A fitted model's guesses for real and hypothetical materials:

compound, symmetry, system, functional, result
Rb3TaPo3Se, R3m, -, ML-r²SCAN+rVV10, distance to the next valence band 0.098 eV
BaAl2Si2O7F2, No. 62, "neutral Al vacancy (V_Al), Al-rich chemical potentials", ML-r2SCAN meta-GGA, change of net moment 1.40 μB
Gd3(BO3)Se3, No. 2, absolute temperature 300 K, ML-r2SCAN meta-GGA, median speed (heat carriers) 2.09 km/s
Re(0001) on a Zr-terminated Zr2SnC(0001) (211 MAX type) substrate, -, -, ML-r²SCAN+rVV10, spacing 2.50 Å
La14MgSn, No. 123, -, ML-r2SCAN meta-GGA, interband ε2 (2 eV) 20.2
SrSb14P9N7, No. 148, -, ML-r²SCAN+rVV10 shifted to the HSE06 gap, birefringence at long wavelengths 0.230
"SrTiN2(001) grown on CaCd2P2(10-11), coincidence cell 3", -, -, ML-r²SCAN+rVV10, interface dipole -1.75 eV
Nd2Zr3ScCo3Pt, P3m1, -, ML-r2SCAN meta-GGA, absorption of a small sphere in water (700 to 1350 nm) 4.55 μm²/μm³
Sr6CoZn5, Immm, -, ML-r2SCAN meta-GGA, reflectance (450 nm) 56.5 %
EuTaTe3, No. 221, -, ML-r2SCAN meta-GGA, reflectance (633 nm) 32.9 %
C6H6Br2O8Sb, No. 7, -, ML-r²SCAN + spin-orbit coupling, conduction spin splitting 0.3 meV
CsIn(HPO4)F2, No. 20, -, ML-r²SCAN+U and HSE06, largest clamped film e31f 0.090 C/m²